Approximate values from a learned model:

ML-r2SCAN+rVV10 run on Pnma CaZrO3(010) on Cmcm Sr2Ta2O7(010), fit 2 finished: shortest distance across the interface = 2.28 Å
ML-r²SCAN run on Ba3Al2Cu2Pt2Au5 (space group Cmmm) finished: product of resistivity and electron mean free path along the most favourable axis = 16.9 ×10⁻¹⁶ Ω m²